Estimated by a model fitted to DFT

{"formula": "KCl(100) [Fm3̄m]/AgBr(110) [Fm3̄m]", "xc": "ML-estimated r2SCAN+rVV10", "interfacial work of separation [J/m^2]": 0.33}
{"formula": "Nb(111) [Im3̄m]/Co₂MnGe(111) [Fm3̄m]", "xc": "ML-estimated r2SCAN+rVV10", "interfacial work of separation [J/m^2]": 4.73}
{"formula": "Bi(011̄2) [R3̄m]/GeO₂(100) [P4₂/mnm]", "xc": "ML-estimated r2SCAN+rVV10", "remark": "this method failed a lab check: work of separation", "interfacial work of separation [J/m^2]": 0.3}
{"formula": "Sr(111)–B-terminated ReB₂(0001) interface", "xc": "ML-estimated r2SCAN+rVV10", "remark": "this method has passed no lab check, and failed one on pairs that react", "interfacial work of separation [J/m^2]": 2.35}
{"formula": "Fm-3m DyH2(110) on Fm-3m Rh(100)", "xc": "ML-estimated r2SCAN+rVV10", "interfacial work of separation [J/m^2]": 3.12}
{"formula": "CaTi₂O₄(021) [Cmcm]/FeNi₃(110) [Pm3̄m]", "xc": "ML-estimated r2SCAN+rVV10", "interfacial work of separation [J/m^2]": 3.6}
{"formula": "YbHg(110) [Pm3̄m]/Co₂Si(100) [Pnma]", "xc": "ML-estimated r2SCAN+rVV10", "interfacial work of separation [J/m^2]": 3}
{"formula": "Ru(0001)–LaGaO₃(100) interface", "xc": "ML-estimated r2SCAN+rVV10", "remark": "this method failed a lab check: a work of adhesion's change between two substrates", "interfacial work of separation [J/m^2]": 1.7}
{"formula": "Pnma FeB(210) on Pnma Ru2Si(001)", "xc": "ML-estimated r2SCAN+rVV10", "interfacial work of separation [J/m^2]": 3.67}
{"formula": "Zr₃Ge(100) [P4₂/n]/MoN(101̄0) [P6₃mc]", "xc": "ML-estimated r2SCAN+rVV10", "interfacial work of separation [J/m^2]": 3.81}
{"formula": "I41md NbAs(001) on Fm-3m Na2O(111)", "xc": "ML-estimated r2SCAN+rVV10", "remark": "this method failed a lab check: work of separation", "interfacial work of separation [J/m^2]": 1.58}
{"formula": "Zr(0001)–O-terminated PdCoO₂(0001) interface", "xc": "ML-estimated r2SCAN+rVV10", "remark": "this method has passed no lab check, and failed one on pairs that react", "interfacial work of separation [J/m^2]": 6.07}